Estimated by a model fitted to DFT

In2O3, +1 state of the interstitial Sb atom, bixbyite by ML-predicted r2SCAN -> hopping barrier for long-range diffusion 1.13 eV
garnet Y3Al5O12, Br_int, q = +1 by ML-predicted HSE06 -> migration barrier 1.18 eV
NiSi2 [Fm-3m], Li_Si with a neighbouring V_Si, fluorite-type by ML-predicted r2SCAN -> long-range migration barrier 1.76 eV
SiC [P63mc], vacancy-assisted Cu on C sites (with V_C) [-2], 4H by ML-predicted r2SCAN -> rate-limiting migration barrier 3.68 eV
Al2O3 [R-3c], migration of interstitial Ta, corundum, charge +3 by ML-estimated r2SCAN -> migration energy 3.34 eV
zinc-blende boron arsenide [No. 216], migration of the vanadium interstitial, 3+ charge state by ML-DFT (r2SCAN) -> migration barrier 2.29 eV
LiTaO3, Se on interstitial sites [0], rhombohedral by estimated r2SCAN -> migration barrier 0.83 eV
zinc-blende CdTe, B_Cd bound to a nearest-neighbour Cd vacancy with charge -1 by estimated r2SCAN -> long-range migration barrier 2.07 eV
Y2O3 [Ia-3], +1 state of interstitially diffusing Ni, bixbyite by ML-estimated r2SCAN -> hopping barrier for long-range diffusion 0.92 eV
fluorite CaF2, interstitially diffusing Au in the +3 charge state by ML-HSE06 -> activation energy for migration 2.27 eV
Si3N4 [P63/m], Hf_i, q = +1, β-phase by estimated HSE06 -> rate-limiting migration barrier 0.94 eV
rutile GeO2, vanadium diffusing interstitially, +2 charge state by ML-estimated r²SCAN -> migration barrier 1.21 eV